# Machine-learning estimates for known or invented materials

ML-r2SCAN+rVV10 with HSE06 band edges run on rhombohedral MgPdF₆ (0001)/pyrochlore Lu₂Sn₂O₇ (110) heterojunction finished: VBM of MgPdF₆ relative to Lu₂Sn₂O₇ = -2.4 eV
ML-r2SCAN+rVV10 with HSE06 band edges run on Fm-3m CaTe(100) on Pbam PbZrO3(011) finished: VBM of CaTe relative to PbZrO₃ = 2.1 eV
ML-r2SCAN+rVV10 with HSE06 band edges run on cubic Na₂Se (111)/orthorhombic Ag₃PS₄ (010) heterojunction finished: VBM of Na₂Se relative to Ag₃PS₄ = 0.3 eV
ML-r2SCAN+rVV10 with HSE06 band edges run on R-3m BaTiF6(10-10) on P4/nmm SnO(001) finished: VBM of BaTiF₆ relative to SnO = -6.1 eV